Formula; Space group; Theory; Predicted band-gap energy [eV]
Nb4AgC3; P6_3/mmc; ML-DFT-r2SCAN; 0.00
Fe4RhCu; Cmmm; ML-DFT-r2SCAN; 0.00
Ti5Co4Ag; P4/mmm; ML-DFT-r2SCAN; 0.00
HfFe2B2; I4/mmm; ML-DFT-r2SCAN; 0.00